Neural-network predictions for real and hypothetical materials (not simulated directly).

amorphous Si0.66B0.22Hf0.12O1.89 / ML-r2SCAN+rVV10 (remark: a learned potential made the glass) / mean bond length: 1.65 Å
amorphous Ni84Sc9Si7 / ML-r²SCAN (remark: a learned potential made the glass) / mean bond length: 2.53 Å
amorphous Ta28Te72 / ML-r2SCAN+rVV10 (remark: a learned potential made the glass) / mean bond length: 2.72 Å
amorphous Ga16S59Se8Zn17 / ML-r2SCAN+rVV10 (remark: a learned potential made the glass) / mean bond length: 2.29 Å
amorphous Sn73Si27 oxide / ML-r2SCAN+rVV10 (remark: a learned potential made the glass) / mean bond length: 1.97 Å
amorphous Si39Ge13Te48 / ML-r2SCAN+rVV10 (remark: a learned potential made the glass) / mean bond length: 2.52 Å
non-crystalline HfO2-ZrO2-BaO (molar ratio 64:31:5) / ML-r2SCAN+rVV10 (remark: a learned potential made the glass) / mean bond length: 2.17 Å
amorphous As13Ge7Se51Te29 / ML-r2SCAN+rVV10 (remark: a learned potential made the glass) / mean bond length: 2.51 Å